Estimated by a model fitted to DFT

[estimated HSE06 hybrid DFT] AlN, chromium-molybdenum pair (Cr_i–Mo_Al) (remark: shallow levels aren't counted): E_c − ε(+5/+4) = 5.45 eV